Estimates from a network trained on simulations (not calculations):

According to ML-r2SCAN, magnesium orthotitanate (Pnc2, orthorhombic) (temperature: 300) has a lattice contribution to the thermal conductivity at 300 K (directional average, single isotope per element, r2SCAN + BTE) of 7.9 W/mK.
According to ML-r2SCAN+rVV10, BaSn3O4 (P-62c) has a bulk modulus B0 of 41.4 GPa.
At the ML-HSE06+SOC level, the ZnₓCd₁₋ₓTe (x = 0.3125)/ZnₓMg₁₋ₓTe (x = 0.25) interface on a (110) CdTe substrate (remark: this method failed a lab check) shows a hole barrier from Zn₀.₃₁₂₅Cd₀.₆₈₇₅Te into Zn₀.₂₅Mg₀.₇₅Te of 0.51 eV.
At the ML-RPBE level, the (100) surface of VMoTe₄ (Cm, monoclinic) shows a workfunction of 4.73 eV.